Machine-learning estimates (not calculations)

According to ML-HSE06, lithium on the calcium site (LiCa) in orthorhombic Ca2SiO4 (Pnma, no. 62) (remark: further charges may be stable) has a (0/-) charge transition level above the VBM of 0.9 eV. At the ML-HSE06 level, amorphous Si86Sc14 oxynitride with 39% N (remark: a learned potential made the glass) shows an estimated band gap Eg including band-tail states of 4.2 eV. At the ML-r2SCAN level, rhombohedral YScB2N4 (R-3m, no. 166) shows a high-frequency dielectric constant ε∞ (r2SCAN) of 5.5. At the ML-r2SCAN level, La4Ga12Ge12Ir7 (I-4m2) shows an intrinsic resistivity at 300 K of 108 uOhm cm. According to ML-r2SCAN, Tm6UO12 (R-3) (at 300 K) has a κL (isotopically pure) of 5 W/(m·K). At the ML-r2SCAN with HSE06 band edges level, F on S's site in In2S3 (P1) (in the growth that favours it most) (remark: further charges may be stable) shows a ΔHf (EF = E_VBM + Eg/2) of 0.1 eV. According to ML-r2SCAN+rVV10, a (11-20)-oriented surface of rhombohedral PtSnI6 (R-3, no. 148) has an ionisation energy of 5.9 eV. According to ML-r2SCAN+U, monoclinic KGdCuO3 (C2/m, no. 12) (remark: without LO-TO splitting) has a highest-frequency Γ mode without LO–TO splitting of 605 cm^-1. At the ML-r2SCAN level, tetragonal AlNi9Ge2 (P4/mmm, no. 123) shows a plasma energy of 2.1 eV. According to ML-HSE06, magnesium on the yttrium site (MgY) in orthorhombic Ba2Y2S5 (Pnma, no. 62) (remark: further charges may be stable) has a (0/-) charge transition level above the VBM of 0.5 eV. According to ML-r2SCAN+rVV10, Ta32In17Ge18Sb33 glass (remark: a learned potential made the glass) has a tensile modulus of 67 GPa. According to ML-r2SCAN+rVV10, triclinic C17H19ClO (P-1, no. 2) has a shear modulus G of 5 GPa. At the ML-r2SCAN level, cubic Au3Ga (Pm-3n, no. 223) (remark: without LO-TO splitting) shows a highest-frequency Γ mode without LO–TO splitting of 179 cm^-1. According to ML-r2SCAN, a (010)-oriented surface of triclinic Ba2Sr2BeZnTe2O12 (P-1, no. 2) has an ionisation energy of 5.4 eV. At the ML-r2SCAN with HSE06's shift level, As28Sb24Te40S8 glass (remark: a learned potential made the glass; this method failed a lab check) shows an estimated optical band gap (Tauc) of 0.7 eV. At the ML-r2SCAN+rVV10 level, SnGa3Te4 (P63mc) (at 300 K) shows a κL (isotopically pure) of 6 W/(m·K).